# Output of a DFT surrogate for possibly hypothetical materials (not calculations)

With ML-r²SCAN, we obtain for the (111) surface of PdPtSn in F-43m a work function of 4.62 eV.

With ML-HSE, we obtain for Cl substituting for Se in HgIn₄As₄Se in R3m (remark: further charges may be stable) a (+/0) charge transition level above the VBM of 0.27 eV.

With ML-r²SCAN, we obtain for K₃Sr₂Ta₃Ga₂O₁₆ in P1̄ (remark: without LO-TO splitting) a highest phonon wavenumber at q = 0 (without LO–TO splitting) of 1001 1/cm.

Calculations on Ca₃LaAl₄ in P4/mmm with ML-r²SCAN yield an estimated band-gap energy of 0.00 eV.

Calculations on Sc₃Co₇Ga₂ in P6̄2m with ML-r²SCAN yield an estimated band-gap energy of 0.00 eV.

With ML-r2SCAN+U+rVV10, we obtain for the (001) facet of copper(II) hexafluorotitanate in I4/mmm an E_vac − E_VBM of 9.14 eV.

Calculations on amorphous W53Pb31Al16 with ML-r²SCAN (remark: a learned potential made the glass) yield a per-atom formation energy of 0.43 eV/atom.

Calculations on Fr2MnS2 in Ibam with ML-r2SCAN+rVV10 yield an estimated band-gap energy of 2.18 eV.

Calculations on Hg₂P₂Se₆ in C2/m with ML-r2SCAN+rVV10 (remark: without LO-TO splitting) yield a highest phonon wavenumber at q = 0 (without LO–TO splitting) of 486 1/cm.

Calculations on hexagonal MoS₂(0001) with a Ta₅B₆(010) overlayer with ML-r2SCAN+rVV10 with HSE06 band edges (remark: this method failed a lab check) yield an electron barrier height of 0.55 eV.

With ML-r2SCAN+rVV10, we obtain for monolayer ZrNCl on Os(10-10) an unrelaxed interfacial cleavage energy of 0.46 J m-2.

Calculations on Ge₂SbCu₃ in R3̄m with ML-r²SCAN yield a bulk modulus of 92 GPa.

With ML-r2SCAN+rVV10, we obtain for LiGaAlSbO₆ in Pna2₁ an estimated band-gap energy of 3.46 eV.

With ML-r²SCAN, we obtain for a dilute solid solution of calcium in manganese metal in I4/mmm a heat of solution with respect to the pure elemental solute of 1.63 eV.

Calculations on TiC on BeTe(110) with ML-r²SCAN yield an interfacial energy γ of 0.72 J m-2.

With ML-r2SCAN+rVV10, we obtain for H₁₀C₃N₆O₂ in P3₂ an effective mass (holes) of 10.4 m_0.

Calculations on amorphous Bi₀.₅₈Te₀.₂Nb₀.₁₂Sr₀.₁Ox with ML-r²SCAN (remark: a learned potential made the glass) yield a DC dielectric constant of 24.9.

With ML-r2SCAN with HSE06 band edges, we obtain for Zn substituting for Gd in FrGdO₂ in P6₃/mmc (remark: further charges may be stable) a (+/0) charge transition level above the VBM of 0.76 eV.

With ML-r2SCAN with HSE06 band edges, we obtain for Be substituting for La in La₂Pd₂O₅ in P4₂/m (remark: further charges may be stable) a (0/−) charge transition level above the VBM of 0.63 eV.

Calculations on Ba₂Pb₃O₈ in C2/m with ML-r²SCAN yield an electron effective mass m* of 0.40 m_0.

With ML-RPBE, we obtain for the (011̄2) facet of Sr₇Mg₂Zn₆Ir₉Rh₆ in P3̄m1 an energy of nitrogen adsorption with the revised Perdew–Burke–Ernzerhof (RPBE) functional of -0.68 eV.

With ML-GGA-PBEsol, we obtain for NiBe₂Al₄ in Cmcm an estimated band-gap energy of 0.00 eV.

With ML-r2SCAN+rVV10, we obtain for La₇Dy₅Se₁₄S₁₁ in Cmcm a formation enthalpy of -2.00 eV/atom.

Calculations on Cmcm La3TaO7(001) on P4/nmm LaSF(001) with ML-r2SCAN+rVV10 with HSE06 band edges yield a band offset VBM(La₃TaO₇) − VBM(LaSF) of -0.68 eV.

Calculations on amorphous Sn66In19Hf11W4 oxide with ML-r2SCAN+rVV10 (remark: a learned potential made the glass) yield a Young's modulus E of 123 GPa.

Calculations on Cs₂LiFeF₆ in Fm3̄m with ML-r2SCAN+U yield an estimated band-gap energy of 3.81 eV.

With ML-r2SCAN+rVV10, we obtain for ReO₃(110) covered by Sb(0001) (remark: this method failed a lab check) an ideal work of separation (W_sep) of 0.37 J m-2.

With ML-r²SCAN, we obtain for the amorphous SiO₂/HfO₂ interface modified by an oxide layer of 50 at.% Te and 50 at.% Rb on a cation basis (remark: a learned potential made the glass; this method failed a lab check; the HfO2 is largely crystalline) a threshold-voltage change (ΔVTH) of -1.417 V.

Calculations on the In₀.₅Ga₀.₅As–InAs₀.₁₈₇₅P₀.₈₁₂₅ heterointerface, pseudomorphic on AlAs(001) with ML-HSE06 with spin–orbit coupling (remark: this method failed a lab check) yield a band offset VBM(In₀.₅Ga₀.₅As) − VBM(InAs₀.₁₈₇₅P₀.₈₁₂₅) of 0.32 eV.

With ML-r²SCAN, we obtain for ordered MgAl₄.₅Ga₀.₅ in P4/mmm a Drude plasma energy ħΩ_p of 9.38 eV.

With ML-r²SCAN, we obtain for the (010) surface of Ca2VN3 in Cmce an E_vac − E_VBM of 2.95 eV.

With ML-r²SCAN, we obtain for the (211) facet of Ca₅TiAl₂N₃ in P4/mmm a work function of 2.61 eV.